Crystal & Method & Remark & Valence band step from the second layer to the first layer [eV] \\
\hline
interface of β-Al$_x$In$_{1-x}$GaO$_3$ (x = 0.5) with β-Al$_x$In$_{1-x}$GaO$_3$ (x = 0.75), strained to β-Ga$_2$O$_3$ (010) & an ML model of a dielectric-dependent hybrid with spin–orbit coupling & this method failed a lab check & 0.2 \\
interface of NaTa$_x$Sb$_{1-x}$O$_3$ (x = 0.25) with PbTiO$_3$, strained to BaZr$_{0.75}$Sn$_{0.25}$O$_3$ (001) & an ML model of a dielectric-dependent hybrid with spin–orbit coupling & this method failed a lab check & -1.2 \\